Machine-learning estimates, not calculations

Within surrogate HSE06, F at a site normally held by As directly beside Si at a site normally held by Ga in zinc-blende GaAs is found to have a defect-pair binding energy for F_As(0) + Si_Ga(+1) → F_As–Si_Ga(+1) of 0.58 eV.
Within ML-estimated HSE06, an extra O atom between lattice sites next to Cl on the O sublattice in c-In2O3 is found to have a stabilization energy of the pair in Cl_O(+1) + O_i(0) → Cl_O–O_i(+1) of 0.04 eV.
The nearest-neighbour pair of I on the C sublattice and one Ge atom in place of a host Si atom in 4H-SiC was studied in ML-predicted HSE06, where its neutral complex dissociation energy equals 0.01 eV.
Within surrogate HSE06, the Cd_Ga-Ge_Ga pair in monoclinic Ga2O3 is found to have a Fermi-level-dependent binding energy at the host's own trapped hole's level of -0.14 eV.
Within ML-HSE06, a V_N vacancy paired with a K_i interstitial in beta-Si3N4 (P63/m) is found to have a defect-pair binding energy for v_N(+1) + K_i(+1) → v_N–K_i(+2) of 0.09 eV.
Within surrogate HSE06, the S-on-C substitution with the Sc_C substitutional defect as its nearest neighbour in diamond is found to have a binding energy of the -1 complex of 1.18 eV.
Within estimated HSE06, the Ga_O substitutional defect paired with Sc at a site normally held by Si at nearest-neighbour distance in low quartz (SiO2) is found to have a pair binding energy (Ga_O(+3) + Sc_Si(0) → Ga_O–Sc_Si(+3)) of 4.33 eV.
Within surrogate HSE06, a complex of a C_O substitution and substitutional gallium on the strontium sublattice in tetragonal SrTiO3 is found to have a binding energy of the +7 complex of 0.91 eV.
Within ML-predicted HSE06, As on O's site next to P on Zn's site in wurtzite ZnO (P63mc) is found to have an association energy for As_O(-1) + P_Zn(+3) → As_O–P_Zn(+2) of 2.49 eV.
Within ML-HSE06, the Ti-on-Ga substitution adjacent to B substituting for Ga in wurtzite GaN (P63mc) is found to have a binding energy (positive if they attract) (B_Ga(0) + Ti_Ga(+1) → B_Ga–Ti_Ga(+1)) of 0.09 eV.
A single Re atom replacing Hf immediately neighbouring the Ca-on-Hf substitution in monoclinic HfO2 was studied in ML-HSE06, where its energy gain upon Ca_Hf(-2) + Re_Hf(+2) → Ca_Hf–Re_Hf(0) equals 1.14 eV.
A nearest-neighbor pair of a Na atom at an interstitial site and Mg on the In site in zinc-blende InP (F-43m) was studied in ML-HSE06, where its complex binding energy for total charge 0 equals 0.39 eV.
The 1NN complex of one H atom in an interstitial position with P substituting for O in hexagonal La2O3 (P-3m1) was studied in ML-predicted HSE06, where its charge-conserving binding energy for P_O(+1) + H_i(+1) → P_O–H_i(+2) equals 0.73 eV.
Within ML-estimated HSE06, the Al_B-F_N pair in h-BN (P63/mmc) is found to have a E_B (neutral) of 2.58 eV.
Within ML-HSE06, the P_N substitutional defect and the S-on-N substitution on neighbouring sites in wurtzite AlN (P63mc) is found to have a fixed-charge binding energy (q = 0) of 0.03 eV.
Within estimated HSE06, an interstitial Cr atom paired with S on the Si sublattice at nearest-neighbour distance in c-Si is found to have a binding energy for S_Si(0) + Cr_i(+1) → S_Si–Cr_i(+1) of 1.23 eV.